Estimates for ideal, clean interfaces

Q: What does ML-r2SCAN+rVV10 give for a film of Rh (100) [Fm-3m] on LiCl (100) [Fm-3m] (remark: this method failed a lab check: work of separation)?
A: The work of separation is 0.6 J m-2.